ML estimates for real and hypothetical materials

When the Fe(110)–molybdenum disilicide-type WSi$_2$(101) interface is calculated with ML-r2SCAN+rVV10 (remark: this method failed a lab check), the interface separation energy is 4.23 J/m^2.
When the Zn(0001)–wolframite-type MgWO$_4$(−111) interface is calculated with ML-r2SCAN+rVV10 (remark: this method failed a lab check), the interface separation energy is 0.41 J/m^2.
We ran ML-r2SCAN+rVV10 on CuPd(110) on NiGe(210) (MnP structure) (remark: this method failed a lab check) and found that its interface separation energy is 2.91 J/m^2.
When the Os(0001)–C(0001) (graphite type) interface is calculated with ML-r2SCAN+rVV10 (remark: this method failed a lab check), the interface separation energy is 0.62 J/m^2.
When the Ta(110)–berlinite-type AlPO$_4$(10−12) interface is calculated with ML-r2SCAN+rVV10 (remark: this method failed a lab check), the interface separation energy is 1.47 J/m^2.
We ran ML-r2SCAN+rVV10 on the TiAl(101)–tungsten carbide-type MoC(10−11) interface (remark: this method failed a lab check) and found that its interface separation energy is 3.90 J/m^2.
We ran ML-r2SCAN+rVV10 on the W(110)–FeB-type TiB(210) interface (remark: this method failed a lab check) and found that its interface separation energy is 5.08 J/m^2.
We ran ML-r2SCAN+rVV10 on the Tl(0001)–N-terminated antiperovskite-type Ti$_3$AlN(111) interface (remark: this method failed a lab check) and found that its interface separation energy is 1.27 J/m^2.
We ran ML-r2SCAN+rVV10 on the NiAl(110)–wolframite-type InTaO$_4$(010) interface (remark: this method failed a lab check) and found that its interface separation energy is 1.49 J/m^2.
We ran ML-r2SCAN+rVV10 on the Y(0001)–MnP-type NiGe(111) interface (remark: this method failed a lab check) and found that its interface separation energy is 3.32 J/m^2.
We ran ML-r2SCAN+rVV10 on the Mo(110)–baryte-type BaSO$_4$(001) interface (remark: this method failed a lab check) and found that its interface separation energy is 0.62 J/m^2.
When Hf(0001) on RhSi(110) (FeSi structure) is calculated with ML-r2SCAN+rVV10 (remark: this method failed a lab check), the interface separation energy is 4.04 J/m^2.
We ran ML-r2SCAN+rVV10 on the Pb(111)–FeSi-type RhSi(110) interface (remark: this method failed a lab check) and found that its interface separation energy is 1.35 J/m^2.
We ran ML-r2SCAN+rVV10 on the Re(0001)–fluorite-type PbF$_2$(111) interface (remark: this method failed a lab check) and found that its interface separation energy is 0.89 J/m^2.
When the Au(001)–Ga-terminated 211 MAX-type Ti$_2$GaC(0001) interface is calculated with ML-r2SCAN+rVV10 (remark: this method failed a lab check), the interface separation energy is 2.76 J/m^2.
We ran ML-r2SCAN+rVV10 on the Cr(110)–FeSi-type CoSi(001) interface (remark: this method failed a lab check) and found that its interface separation energy is 4.06 J/m^2.